Machine-learning estimates, not calculations

Crystal; Space group; System; Theory; Remark; Thermodynamic +6/+4 level above the valence band [eV]
polar orthorhombic HfO2; Pca21; Ni on Hf's site next to Te on O's site; surrogate HSE06; shallow levels aren't counted; 0.51